Approximate values: calculated results with some random noise added.

Q: What is the approximate hybrid DFT (HSE06) metastable (+3/+2) defect level below the bottom of the conduction band for P_{N}–C_{N} in wurtzite gallium nitride (P6₃mc, hexagonal)? A: about 2.16 eV.
This section concerns Va_{Si}–As_{Si} in 4H-silicon carbide (remark: As_Si–v_Si(+1) can rearrange into a lower defect; As_Si–v_Si(0) can rearrange into a lower defect; As_Si–v_Si can rearrange into a lower defect), whose (+1/0) defect level above the top of the valence band in approximate hybrid DFT (HSE06) is about 0.98 eV.
With the approximate hybrid DFT (HSE06) functional, the 3D migration barrier for N migration by the interstitial mechanism in C (Fd-3m, diamond-cubic, charge 0, unpaired electrons: 1) works out to 1.4 eV.
If you need the (0/-2) defect level above the top of the valence band for Sc_{Hf}–La_{Hf} in monoclinic hafnium oxide (remark: the host may rearrange around La_Hf–Sc_Hf(0)), approximate PBE0 gives 1.13 eV.
If you need the CBO (top layer relative to the bottom layer) for the Mo₀.₇₅W₀.₂₅Se₂/PtSeS vdW heterojunction, approximate r2SCAN+rVV10 with HSE06 band edges gives 0.9 eV.
In the approximate PBE0 description of Zn_{Sn}–Ta_{Sn} in cassiterite (tin dioxide), the binding energy of the complex ((Ta_{Sn}–Zn_{Sn})′ from Ta_{Sn}• + Zn_{Sn}′′, energy cost of separating the pair) is 1.87 eV.
For Be migration by the interstitial mechanism in InP (F-43m, zinc-blende, charge +2), the 3D migration barrier expected from approximate hybrid DFT (HSE06) is 1.34 eV.
